A fitted model's guesses for possibly hypothetical materials (not calculations):

We ran ML-r2SCAN+rVV10 on tetragonal KLi2NbS4 in I-42m, no. 121 and found that its hole effective mass mp* is 1.57 mₑ.
We ran ML-r2SCAN+rVV10 on monoclinic C8H17SO2 in P2_1, no. 4 and found that its hole effective mass mp* is 12.2 mₑ.
When monoclinic CaCo2CuF8 in C2, no. 5 is calculated with ML-r2SCAN+U, the hole effective mass mp* is 18.5 mₑ.
When NbAsO4 in Pnna is calculated with ML-r2SCAN meta-GGA, the hole effective mass mp* is 3.3 mₑ.
When trigonal H14N4Se2Si14 in P3m1, no. 156 is calculated with ML-r2SCAN+rVV10, the hole effective mass mp* is 1.48 mₑ.
We ran ML-r2SCAN meta-GGA on tetragonal Ge21Si11 in I-42d, no. 122 and found that its hole effective mass mp* is 0.299 mₑ.
When monoclinic BaS3Zr in Cc, no. 9 is calculated with ML-r2SCAN+rVV10, the hole effective mass mp* is 0.97 mₑ.
When As12RuO20 in I23 is calculated with ML-r2SCAN, averaged at 300 K, over all directions, the average hole effective mass is 5.1 mₑ.
We ran ML-r2SCAN meta-GGA on trigonal CrNbO6Ti in P312, no. 149 and found that its hole effective mass mp* is 5.6 mₑ.
When orthorhombic Ag2CrF7Mg in Imma, no. 74 is calculated with ML-r2SCAN+U, the hole effective mass mp* is 14.5 mₑ.
We ran ML-r2SCAN meta-GGA on rhombohedral Ag3F12La in R-3c, no. 167 and found that its hole effective mass mp* is 12.0 mₑ.
When monoclinic Cr2Mn3O8 in C2/m, no. 12 is calculated with ML-r2SCAN+U, the hole effective mass mp* is 4.0 mₑ.
We ran ML-r2SCAN+rVV10 on Fr2IrCl6 in Fm-3m and found that its hole effective mass mp* is 6.8 mₑ.
We ran ML-r2SCAN+rVV10 on orthorhombic CH5BN2S in Pnma, no. 62 and found that its hole effective mass mp* is 2.88 mₑ.
When monoclinic BaF6MgV in C2, no. 5 is calculated with ML-r2SCAN+U, the hole effective mass mp* is 45 mₑ.
When Be3SiSnGeAs6 in P-1 is calculated with ML-r2SCAN+rVV10, the hole effective mass mp* is 0.35 mₑ.